At the ML-r²SCAN+rVV10 shifted to the HSE06 gap level, C18H24CuS12O10V2 (space group P-1, No. 2) shows a Abbe number of 12.5.